Wherever a method is named below, the value is a machine-learned estimate of what it would give, not a calculation or measurement. Some random noise has been added.

The value we adopt for the surrogate HSE06 pair binding energy (neutral charge states, negative if unbound) of Ga2O3 with the Cu_Ga substitutional defect sitting right next to an extra N atom between lattice sites is 2.10 eV.
Question: For a single Ti interstitial at the Si(001) face beneath a layer of La3In (remark: an idealized interface), what is the segregation energy (energy change on moving the dopant from inside the semiconductor to its most stable interface site) in surrogate r2SCAN? Answer: -1.47 eV.
In surrogate r2SCAN+rVV10, the relaxed work of separation associated with Cu(111) bonded to tugarinovite-type MoO2(-101) with 8.6 atoms/nm² of O in between (remark: this method has passed no lab check, and failed one on pairs that react) is about 2.50 J/m².
Density functional theory with surrogate HSE06 puts the pairwise binding energy for a defect pair in C (Fd-3m) with the Fe_C substitutional defect next to the Cr interstitial (remark: all defects neutral) at about 4.35 eV.
With exchange and correlation described by surrogate HSE06, the pair binding energy (energy of the isolated neutral defects minus that of the neutral pair) for a defect pair in crystalline InGaZnO4, with Ga and Zn ordered in rows with Au at an interstitial site next to the Pt interstitial is 1.6 eV.
Here the defect binding energy (pair and separate parts all uncharged, positive means bound) for an extra B atom between lattice sites adjacent to a vacancy left by a missing Ga atom in β-Ga2O3 is given by surrogate HSE06 as about 8.8 eV.
Method: surrogate r2SCAN; property: dopant segregation energy (positive if the dopant prefers the semiconductor interior to every interface site); structure: Bi on the Ge sublattice at the interface of amorphous Zr0.8Sc0.2O1.9 on Ge(001) (remark: an idealized interface; a learned potential made the glass); value: -0.3 eV.
According to surrogate HSE06, the capture energy (drop in energy on adding one neutral interstitial to the neutral cluster) for germanium containing the N_i defect attached to the BiV cluster equals about 2.6 eV.
As for the first-neighbour pair formed by one Li atom in an interstitial position and Bi at a site normally held by O in HfO2 (P21/c), the binding energy (drop in energy from two distant neutral defects to one neutral pair) with surrogate HSE06 comes out at about 2.5 eV.
Property: pair binding energy; system: the Cu-on-Ge substitution and Sb occupying one Ge site in adjacent positions in the SiGe, ordered as zinc blende (the real alloy is random) lattice (remark: all defects neutral); surrogate HSE06 value: about 1.31 eV.
If you need the neutral binding energy (referenced to the two isolated neutral defects, positive if pairing is favoured) for Mo occupying one Zn site and interstitial Ti in adjacent positions in the ZnO (P63mc) lattice, surrogate HSE06 gives 0.4 eV.
The surrogate HSE06 value of the pair stabilization energy (energy saved by combining two neutral defects into a neutral complex) for a defect pair in bulk 2H-WS2 with a single N atom replacing S next to interstitial Na is 1.9 eV.
Density functional theory with surrogate HSE06 puts the binding energy (separated minus paired, all defects neutral) for zinc-blende GaP containing the Si-on-P substitution and interstitial Ti as nearest neighbours at 2.4 eV.
Property: relaxed work of separation (cost per unit area of detaching the film, with the impurity on the more favourable face); system: Ag(111) on rutile-type RuO2(101) with Cl at an areal density of 11.3 nm^-2 trapped beneath the film (remark: this method has passed no lab check, and failed one on pairs that react); surrogate r2SCAN+rVV10 value: 1.2 J/m2.
